Surrogate-model predictions

* PdHg(101) [P4/mmm]/tellurium(10-10) [P3121]: ML-predicted r²SCAN+rVV10 (remark: this method failed a lab check: work of separation) work of separation per unit area 0.97 J/m2
* ruthenium(0001) [P63/mmc]/KTbS2(10-11) [R-3m]: ML-predicted r²SCAN+rVV10 (remark: this method failed a lab check: work of separation) work of separation per unit area 1.42 J/m2
* Co(0001) on YAlO3(010) (orthorhombic perovskite structure): ML-predicted r²SCAN+rVV10 (remark: this method failed a lab check: a work of adhesion's change between two substrates) interface separation energy 1.98 J/m2
* zirconium digermanide (010) [Cmcm]/ScPt(110) [Pm-3m]: ML-predicted r²SCAN+rVV10 work of separation per unit area 2.63 J/m2
* YNi2(111) [Fd-3m]/protactinium(110) [I4/mmm]: ML-predicted r²SCAN+rVV10 work of separation per unit area 3.6 J/m2
* palladium diantimonide (110) [Pa-3]/vanadium(110) [Im-3m]: ML-predicted r²SCAN+rVV10 work of separation per unit area 3.29 J/m2
* tantalum(110) [Im-3m]/tantalum diboride (10-11) [P6/mmm]: ML-predicted r²SCAN+rVV10 work of separation per unit area 4.49 J/m2
* Im-3m Mo(110) on R-3m Bi4Te3(10-14): ML-predicted r²SCAN+rVV10 (remark: this method failed a lab check: work of separation) work of separation per unit area 2.56 J/m2
* titanium nickel tin (100) [F-43m]/gallium arsenide (110) [F-43m]: ML-predicted r²SCAN+rVV10 work of separation per unit area 1.6 J/m2
* magnesium(10-10) [P63/mmc]/MgO2H2(0001) [P-3m1]: ML-predicted r²SCAN+rVV10 (remark: this method failed a lab check: work of separation) work of separation per unit area 0.31 J/m2
* palladium diarsenide (111) [Pa-3]/Bi2Te2S(0001) [R-3m]: ML-predicted r²SCAN+rVV10 (remark: this method failed a lab check: work of separation) work of separation per unit area 0.78 J/m2
* tantalum dioxide (100) [P42/mnm]/scandium monogermanide (010) [Cmcm]: ML-predicted r²SCAN+rVV10 work of separation per unit area 1.48 J/m2
* aluminum arsenide (100) [F-43m]/Sr3Sn2O7(100) [Cmcm]: ML-predicted r²SCAN+rVV10 work of separation per unit area 1.5 J/m2
* Fm-3m Pt(111) on Fm-3m YB12(110): ML-predicted r²SCAN+rVV10 work of separation per unit area 4.15 J/m2
* FeAl3Si2(110) [Pbcn]/tin(110) [I41/amd]: ML-predicted r²SCAN+rVV10 work of separation per unit area 1.68 J/m2
* iridium monosilicide (010) [Pnma]/thulium(10-11) [P63/mmc]: ML-predicted r²SCAN+rVV10 work of separation per unit area 4.06 J/m2